Surrogate-model predictions for real and hypothetical materials

At the ML-r²SCAN+rVV10 with HSE06 band edges level, Pa-3 PdSb2(100) on P-4m2 Ga2AsP(001) [zincblende (100)] (remark: this method failed a lab check) shows an n-SBH of 1.3 eV. According to ML-r²SCAN+rVV10 with HSE06 band edges, I4/mcm Fe2B(101) on Ia-3d Y3Al5O12(110) (remark: this method failed a lab check) has an n-SBH of 2.2 eV. At the ML-r²SCAN+rVV10 with HSE06 band edges level, Pnma TiSi(110) on R3c Ag3AsS3(11-20) (remark: this method failed a lab check) shows an n-SBH of 1.2 eV. At the ML-r²SCAN+rVV10 with HSE06 band edges level, hexagonal TaB2(10-11) on a rhombohedral Ba3W2O9(01-12) substrate (remark: this method failed a lab check) shows an n-SBH of 1.0 eV. According to ML-r²SCAN+rVV10 with HSE06 band edges, cubic TiN(100) on a tetragonal RbAlF4(001) substrate (remark: this method failed a lab check) has an n-SBH of 4.8 eV. At the ML-r²SCAN+rVV10 with HSE06 band edges level, P63/mmc Be(0001) on F-43m ZnTe(100) (remark: this method failed a lab check) shows an n-SBH of 1.6 eV. According to ML-r²SCAN+rVV10 with HSE06 band edges, cubic LaZn(100) on a tetragonal Sr3SiO5(101) substrate (remark: this method failed a lab check) has an n-SBH of 1.7 eV. According to ML-r²SCAN+rVV10 with HSE06 band edges, cubic YMg(110) on a cubic K2SnCl6(111) substrate (remark: this method failed a lab check) has an n-SBH of -0.3 eV. According to ML-r²SCAN+rVV10 with HSE06 band edges, hexagonal NiSb(10-11) on a ReO3-type ScF3(100) substrate (remark: this method failed a lab check) has an n-SBH of 2.2 eV. At the ML-r²SCAN+rVV10 with HSE06 band edges level, monoclinic Nb2Se3(10-1) on a GaSe(0001) (P6_3/mmc) substrate (remark: this method failed a lab check) shows an n-SBH of 1.0 eV. According to ML-r²SCAN+rVV10 with HSE06 band edges, P42/mnm MoO2(101) on P-3m1 BaMg2Bi2(0001) (remark: this method failed a lab check) has an n-SBH of 0.6 eV. According to ML-r²SCAN+rVV10 with HSE06 band edges, Fm-3m VH2(110) on Cmc21 Sr2Nb2O7(010) (remark: this method failed a lab check) has an n-SBH of 0.0 eV. According to ML-r²SCAN+rVV10 with HSE06 band edges, hexagonal Nb5N6(10-10) on a spinel MgSc2S4(100) substrate (remark: this method failed a lab check) has an n-SBH of 0.3 eV. At the ML-r²SCAN+rVV10 with HSE06 band edges level, Im-3m V(110) on Fm-3m CaS(100) (remark: this method failed a lab check) shows an n-SBH of 0.2 eV. At the ML-r²SCAN+rVV10 with HSE06 band edges level, cubic Laves phase PrMg2(111) on a cubic ZnS(110) substrate (remark: this method failed a lab check; 4f levels left out) shows an n-SBH of 1.0 eV. According to ML-r²SCAN+rVV10 with HSE06 band edges, Fm-3m Co2MnGa(110) on Fd-3m ZnAl2O4(100) (remark: this method failed a lab check) has an n-SBH of 2.4 eV.